Estimates, from a fitted model

Columns: ML-estimated Debye temperature [K]; ML-estimated atomic volume [Å^3]; ML-estimated thermal conductivity k [W/(m K)]; ML-estimated formation enthalpy [eV/atom]
W2Ir 364 15.17 23 -0.10
Ni2CoGe 325 11.27 21 -0.24
Ge2BSe 294 19.47 24 -0.21
LaGe13 (Fm-3c) 296 21.0 14 -0.10
Yb0.95Lu0.05Ag2Si2 272 18.40 31 -0.37
Rh0.9Ru0.1 462 13.76 90 0.00
YPAu 278 19.87 2.5 -1.1
NiCuSe2 239 17.91 9 -0.29